These calculated values have been blurred a little, so none is exact

Formula	Symmetry	System	Functional	Remark	(+5/+3) transition level above the valence band [eV]
ZrHfO4	Pc	defect pair of C at the O position and Ga at the Hf position, an ordered alloy	approximate HSE06	the host may rearrange around C_O–Ga_Hf(+5); C_O–Ga_Hf(+5) may not be converged	2.32